Output of a DFT surrogate for real and hypothetical materials (not simulated directly).

ML-r²SCAN gives Si/Hf site exchange in Hf<sub>5</sub>Si<sub>3</sub>P (P6<sub>3</sub>/mcm) (charge: 0) an energy required to interchange two atoms on nearby lattice sites of 5.03 eV. ML-r²SCAN predicts that amorphous Ge<sub>35</sub>As<sub>16</sub>Se<sub>49</sub> (at.%) (remark: a learned potential made the glass) has an ε(0) of 13.6. ML-r²SCAN predicts that a Tc<sub>3</sub>Ta/Al<sub>2</sub>O<sub>3</sub> gate stack (remark: a learned potential made the glass; this method failed a lab check) has an effective work function (EWF) of 4.11 eV. ML-r2SCAN+rVV10 predicts that In<sub>2</sub>AsTe (C2/m) has a Drude plasma frequency of 5.12 eV. ML-r2SCAN+rVV10 gives amorphous In<sub>2</sub>O<sub>3</sub>–MgO–Ga<sub>2</sub>O<sub>3</sub> (30.3 mol% In<sub>2</sub>O<sub>3</sub>, 48.5 mol% MgO, 21.2 mol% Ga<sub>2</sub>O<sub>3</sub>) (remark: a learned potential made the glass) a mass per unit volume of 5.44 g/cm³. ML-r2SCAN with HSE06 band edges predicts that a substitutional aluminum impurity at the zinc site (AlZn) in Mg<sub>5</sub>ZnO<sub>6</sub> (P4/mnc) (growth conditions giving the lowest defect formation energy) (remark: further charges may be stable) has a formation energy (E<sub>F</sub> = E<sub>g</sub>/2) of 0.03 eV. ML-r2SCAN+rVV10 gives Ga<sub>6</sub>Sb<sub>4</sub>S<sub>3</sub> (Imm2) a Tr(κ<sub>L</sub>)/3 of the isotopically pure material at room temperature (BTE, r2SCAN functional) of 5.8 W m⁻¹ K⁻¹. ML-r2SCAN+rVV10 gives the PoSe<sub>3</sub> (01-11) surface (P-3m1) a specific surface energy of 0.25 J m⁻². ML-r2SCAN+rVV10 gives Ta<sub>3</sub>Ti<sub>5</sub>Nb<sub>2</sub>Sn<sub>2</sub>Mo<sub>3</sub> (C2/m) a shear modulus of elasticity of 65 GPa. ML-r2SCAN+rVV10 predicts that monolayer BiOBr on Bi(01-12) has an ideal work of separation (unrelaxed) of 0.25 J m⁻². ML-r2SCAN+rVV10 predicts that In<sub>3</sub>Ge (P6<sub>3</sub>/m) has an incompressibility of 44.7 GPa. ML-HSE predicts that a neutral oxygen-site vacancy (VO) in PbMoO<sub>4</sub> (I4<sub>1</sub>/a) (O-rich) has a formation energy E<sub>f</sub> of 4.58 eV. an ML model of a learned potential gives amorphous Si<sub>0.72</sub>Sc<sub>0.18</sub>Al<sub>0.1</sub>O<sub>1.05</sub>N<sub>0.54</sub> a density (d) of 2.82 g/cm³. ML-r²SCAN predicts that SrLaCu<sub>8</sub>Au<sub>4</sub> (Pm) has a shear modulus of elasticity of 29.4 GPa. ML-r2SCAN+rVV10 predicts that amorphous Si<sub>0.56</sub>Sr<sub>0.28</sub>B<sub>0.16</sub>O<sub>0.7</sub>N<sub>0.62</sub> (remark: a learned potential made the glass) has a modulus of elasticity of 88 GPa. ML-r²SCAN predicts that SrHfTiIr<sub>2</sub> (P-6m2) has a Drude plasma frequency of 3.17 eV. ML-r2SCAN+rVV10 predicts that Cu<sub>2</sub>O (110) [Pn-3m] with a NbAs (001) [I4<sub>1</sub>md] overlayer (remark: this method failed a lab check) has an ideal work of separation of 3.60 J m⁻². ML-r2SCAN+rVV10 with HSE06 band edges gives 1L-BiOCl contacted by PtTe (remark: this method failed a lab check) an n-type Schottky barrier of 0.15 eV. ML-r²SCAN gives the AlZn<sub>3</sub>InN<sub>4</sub> (2 1 0) surface (P4<sub>2</sub>/m) an ionisation energy of 4.61 eV. an ML model of a learned potential predicts that amorphous Ga<sub>7</sub>As<sub>27</sub>Te<sub>34</sub>Se<sub>32</sub> (at.%) has a density (d) of 4.93 g/cm³. ML-r2SCAN with HSE06 band edges predicts that Si (110) contacted by RuAl (remark: this method failed a lab check) has an n-type Schottky barrier of 0.64 eV. ML-r²SCAN gives amorphous Ta<sub>2</sub>O<sub>5</sub>–BaO (61.3 mol% Ta<sub>2</sub>O<sub>5</sub>, 38.7 mol% BaO) (remark: a learned potential made the glass) an ε(0) of 16.8. ML-r²SCAN gives La6TcO12 (Pm) a hole effective mass m<sub>h</sub>* of 12.4 mₑ. ML-r²SCAN gives Ni3Si on 4H-SiC(0001) a γ<sub>int</sub> of 1.54 J m⁻². ML-HSE gives Tl<sub>2</sub>Ni<sub>2</sub>O<sub>7</sub> (P-1) a predicted energy band gap of 1.62 eV. ML-r2SCAN+rVV10 with HSE06 band edges gives K (110) on an AlPO<sub>4</sub> (10−12) (berlinite structure) substrate an n-type Schottky barrier of 1.36 eV. ML-r²SCAN predicts that AlSbO4 (I41md) has a static ε<sub>r</sub> of 10.5. an ML model of a learned potential predicts that amorphous Y<sub>2</sub>O<sub>3</sub>–SiO<sub>2</sub>–Al<sub>2</sub>O<sub>3</sub> (46.2 mol% Y<sub>2</sub>O<sub>3</sub>, 46.2 mol% SiO<sub>2</sub>, 7.7 mol% Al<sub>2</sub>O<sub>3</sub>) has a density (d) of 4.24 g/cm³. ML-HSE predicts that Sr on Ag's site in Ca2AgBiS4 (Fmm2) (remark: further charges may be stable) has a (0/+1) charge transition level above the VBM of 1.27 eV. ML-r2SCAN+rVV10 predicts that amorphous Si<sub>5</sub>As<sub>23</sub>Se<sub>45</sub>S<sub>27</sub> (at.%) (remark: a learned potential made the glass) has a formation energy per atom (E<sub>form</sub>) of -0.07 eV/atom. ML-r²SCAN predicts that ScZr<sub>2</sub>Pt<sub>5</sub> (P4mm) has a shear modulus of elasticity of 71 GPa. ML-r2SCAN+rVV10 gives the GaOCl (10-11) surface (P-3m1) an ionisation energy of 8.11 eV.